Output of a DFT surrogate for materials that may not exist

With ML-DFT-r2SCAN, we obtain for V_Zn× in ZnAl3B3N6 (space group Pm) (Zn-rich limit) a defect formation enthalpy ΔH$_{f}$ of -0.01 eV.
With ML-DFT-r2SCAN, we obtain for Rb$_{2}$Ga$_{2}$Sb$_{2}$O$_{7}$ (space group No. 152) (remark: without LO-TO splitting) an ω$_{max}$(Γ) of 866 cm-1.
With ML-DD-RSH-CAM with spin-orbit coupling, we obtain for Mg$_{6}$Cd$_{9}$Hg$_{4}$Te$_{5}$Se$_{14}$ (space group No. 46) an estimated E$_{gap}$ of 1.70 eV.
Calculations on Pd$_{12}$O$_{6}$BrF$_{11}$ (space group No. 4) with ML-DFT-r2SCAN yield a formation energy of -0.99 eV per atom.